{"formula": "Er₂As₂O₇F₂", "sg": "R3̄", "xc": "ML-r2SCAN", "ε_s": 10}
{"formula": "CaSi₂O₅", "sg": "P1̄", "xc": "ML-r2SCANh", "ε_s": 9}
{"formula": "Li4MgGe2S7", "sg": "C2/c", "xc": "ML-r2SCAN and r2SCAN+rVV10", "ε_s": 10}
{"formula": "ordered Al₁.₅Ga₀.₅Cd₃Pd₃O₁₂", "sg": "P2₁/c", "xc": "ML-r2SCANh", "ε_s": 14}